All values below are estimates from a machine-learned model of what the named method would give, not calculations or measurements. Some random noise has been added.

If ML-predicted HSE06 is used for a single Li atom replacing Be and substitutional H on the O site on neighbouring sites in wurtzite BeO, the resulting association energy (energy released on pairing, with all species neutral) is about 1.5 eV.
If ML-predicted HSE06 is used for a single Zr atom replacing W with a vacancy on the W sublattice as its nearest neighbour in WS2 (P63/mmc) (remark: all defects neutral), the resulting defect-defect binding energy is -0.2 eV.
The defect-pair binding energy for an extra Pt atom between lattice sites paired with an extra Ta atom between lattice sites at nearest-neighbour distance in CeO2 (Fm-3m) (remark: all defects neutral), according to ML-predicted HSE06, is about 0.4 eV.
When Na on the Al sublattice directly beside one Cl atom in an interstitial position in wurtzite AlN is treated with ML-predicted HSE06, the neutral binding energy (referenced to the two isolated neutral defects, positive if pairing is favoured) is 3.1 eV.
The binding energy (drop in energy from two distant neutral defects to one neutral pair) obtained with ML-predicted HSE06 for Re at a site normally held by In and Na at an interstitial site on neighbouring sites in In2O3 (Ia-3) is about -0.4 eV.
For the neutral-pair binding energy of the F-on-O substitution adjacent to P at a site normally held by O in quartz-type GeO2, ML-predicted HSE06 yields 3.0 eV.
Density functional theory with ML-predicted HSE06 puts the binding energy (energy released when two neutral defects form a neutral pair) for Re at a site normally held by Zr directly beside substitutional Na on the Zr site in ZrSiO4 at 3.58 eV.
The predicted pairing energy (isolated neutral defects minus neutral pair, positive if bound) for B on the W sublattice with Pt substituting for W as its nearest neighbour in bulk 2H-WSe2, using ML-predicted HSE06, is 1.4 eV.
The ML-predicted HSE06 data give the defect-defect binding energy for the 1NN complex of interstitial B with the H_As substitutional defect in zinc-blende GaAs (remark: all defects neutral) as 3.8 eV.
